Estimated by a model fitted to DFT

1. P-3m1 Ta2C(01-11) on Pnma YCuS2(100): ML-predicted r2SCAN+rVV10 (remark: this method failed a lab check: work of separation) work of separation 1.51 J/m²
2. cubic Laves phase LuIr2(110) on orthorhombic LaRh(010): ML-predicted r2SCAN+rVV10 work of separation 3.16 J/m²
3. tetragonal GeO2(101) on orthorhombic BaI2(001): ML-predicted r2SCAN+rVV10 work of separation 0.48 J/m²
4. cubic Ge(100) on tetragonal SnF4(001): ML-predicted r2SCAN+rVV10 work of separation 1.29 J/m²
5. Im-3m Mo(100) on R-3m SrZrN2(10-14): ML-predicted r2SCAN+rVV10 (remark: this method failed a lab check: work of separation) work of separation 2.14 J/m²
6. orthorhombic ZrTe5(010) on CrSi2-type TaGe2(10-11): ML-predicted r2SCAN+rVV10 work of separation 0.96 J/m²
7. face-centered cubic Pt(111) on trigonal Li2ZrF6(10-10): ML-predicted r2SCAN+rVV10 (remark: this method failed a lab check: work of separation) work of separation 0.43 J/m²
8. face-centered cubic Pb(100) on cubic Ir3Ge7(100): ML-predicted r2SCAN+rVV10 work of separation 1.36 J/m²
9. rhombohedral Ni3C(10-14) on hexagonal Zn(10-10): ML-predicted r2SCAN+rVV10 work of separation 3.59 J/m²
10. rhombohedral GeTe(11-20) on tetragonal Cu2ZnSiTe4(110): ML-predicted r2SCAN+rVV10 work of separation 0.63 J/m²
11. trigonal PtSe2(0001) on 6H SiC(0001)B: ML-predicted r2SCAN+rVV10 (remark: this method failed a lab check: work of separation) work of separation 0.79 J/m²
12. cubic LaRu2(111) on bcc Cr(111): ML-predicted r2SCAN+rVV10 work of separation 3.36 J/m²